Estimated by a model fitted to DFT

1. diamond cubic Si (Fd-3m), Te on the Si site next to interstitial Cr: ML-predicted HSE06 Fermi-level-dependent binding energy at mid-gap 0.11 eV
2. AlN, complex formed by an interstitial Cl atom and an interstitial vanadium atom: ML-estimated DFT-HSE06 (remark: shallow levels aren't counted) charge-state transition level (+3/+2) referenced to the VBM 1.51 eV
3. HfZrO4 (Pc), Mn_Hf-Ta_Hf pair, an ordered alloy: estimated HSE06 equilibrium binding energy at the host's own trapped hole's level -0.14 eV
4. wurtzite BeO, Cu atom at an interstitial site beside Si at a Be site: estimated HSE06 Fermi-level-dependent binding energy at the conduction band's bottom 1.01 eV